These calculated values have been blurred a little, so none is exact

| Compound | Symmetry | System | Functional | Remark | Result |
|---|---|---|---|---|---|
| monoclinic HfO$_2$ | - | defect pair of a substitutional Si impurity at the Hf site and a substitutional Sc impurity at the Hf site | approximate DFT-HSE06 | the host may rearrange around Sc_Hf–Si_Hf(+1) | binding energy (positive if they attract) (Sc_Hf(0) + Si_Hf(+1) → Sc_Hf–Si_Hf(+1)) 0.72 eV |
| rhombohedral LaAlO$_3$ | - | defect pair of a substitutional Sr impurity at the La site and a substitutional Hf impurity at the Al site | approximate DFT-HSE06 | - | binding energy (positive if they attract) (between neutral defects) 5.74 eV |
| 4H-SiC | P6$_3$mc | defect pair of a missing C atom and a substitutional Al impurity at the Si site | approximate DFT-HSE06 | - | binding energy (positive if they attract) (Al_Si(-1) + v_C(+1) → Al_Si–v_C(0)) 1.21 eV |
| diamond cubic Si | Fd-3m | Bi on Si's site next to Bi on Si's site | approximate DFT-HSE06 | - | binding energy (positive if they attract) (Bi_Si(0) + Bi_Si(0) → Bi_Si–Bi_Si(0)) 0.05 eV |
| hexagonal La$_2$O$_3$ | P$\bar{3}$m1 | defect pair of a substitutional Sr impurity at the La site and a substitutional Sr impurity at the La site | approximate DFT-HSE06 | the host may rearrange around Sr_La–Sr_La(0) | binding energy (positive if they attract) (Sr_La(0) + Sr_La(0) → Sr_La–Sr_La(0)) 1.44 eV |
| 2H-WSe$_2$ | - | defect pair of H in an interstitial position and a substitutional O impurity at the Se site | approximate DFT-HSE06 | - | binding energy (positive if they attract) (O_Se(0) + H_i(+1) → O_Se–H_i(+1)) 0.23 eV |
| MgO | Fm-3m | Na on Mg's site next to a vacancy of Mg | approximate DFT-HSE06 | - | binding energy (positive if they attract) (Na_Mg(-1) + v_Mg(0) → Na_Mg–v_Mg(-1)) 0.37 eV |
| w-AlN | - | defect pair of a missing N atom and a substitutional B impurity at the Al site | approximate DFT-HSE06 | B_Al–v_N can rearrange into a lower defect | binding energy (positive if they attract) (between neutral defects) 0.99 eV |
| bixbyite In$_2$O$_3$ | Ia$\bar{3}$ | defect pair of a substitutional Si impurity at the In site and a substitutional Ga impurity at the In site | approximate DFT-HSE06 | - | binding energy (positive if they attract) (Ga_In(0) + Si_In(+1) → Ga_In–Si_In(+1)) 0.26 eV |
| quartz (SiO$_2$) | P3$_2$21 | defect pair of F in an interstitial position and a substitutional C impurity at the Si site | approximate DFT-HSE06 | C_Si–F_i(0) can rearrange into a lower defect; C_Si–F_i can rearrange into a lower defect; F_i can rearrange into a lower defect | binding energy (positive if they attract) (C_Si(0) + F_i(0) → C_Si–F_i(0)) 1.28 eV |
| zinc-blende GaAs | F-43m | Be on Ga's site next to S on As's site | approximate DFT-HSE06 | - | binding energy (positive if they attract) (Fermi level at the valence band's top) 0.44 eV |
| rutile (TiO$_2$) | - | defect pair of a missing O atom and a substitutional Ga impurity at the Ti site | approximate DFT-HSE06 | sensitive to the host's soft mode | binding energy (positive if they attract) (between neutral defects) 2.79 eV |